Approximate values from a learned model (not simulated directly).

With ML-r2SCAN+D3, we obtain for amorphous Se0.23S0.77 (remark: a learned potential made the glass) an estimated electronic band gap ignoring tail states of 2.3 eV.
Calculations on amorphous silicon aluminum oxynitride (Al/(Si+Al) = 0.5, N/(N+O) = 0.32) with ML-HSE06 (remark: a learned potential made the glass) yield an estimated band gap including tail states of 4.4 eV.